This document contains no calculations or measurements, only machine-learned estimates of what each named method would give. Some random noise has been added.

ML-HSE06 predicts the binding energy of the added interstitial for interstitial S added to the vacancy-dopant cluster Ga2V in silicon (remark: all defects neutral) to be 6.13 eV.
The ML-HSE06 result for the interstitial binding energy (relative to the existing neutral cluster and a distant neutral interstitial, positive if bound) of a cluster of four B substituted next to a vacancy in silicon after capturing a single H interstitial is about 2.6 eV.
The value we adopt for the ML-HSE06 interstitial detachment energy (cost of moving the added interstitial far from the cluster, all species neutral) of a monovacancy with one S substituted in its first shell in germanium after capturing interstitial Cl is 2.55 eV.
Turning to the nearest-neighbour pair of the Li_Mo substitutional defect and Mn substituting for Mo in monolayer MoS2, the ML-HSE06 defect binding energy (pair and separate parts all uncharged, positive means bound) amounts to 1.0 eV.
